These calculated values have been blurred a little, so none is exact

At the approximate DFT-HSE06 level, the (O_i + Ta_Zr) complex in baddeleyite (ZrO2) (remark: Ta_Zr–O_i(+1) is lower with its parts further apart) shows a (+1/−1) CTL above the VBM of 2.2 eV.

At the approximate DFT-HSE06 level, the (V_Ga + Si_Ga) complex in monoclinic Ga2O3 (remark: Si_Ga–v_Ga can rearrange into a lower defect; v_Ga can rearrange into a lower defect) shows a pair binding energy (positive = bound) for Fermi level at the conduction band minimum of 1.22 eV.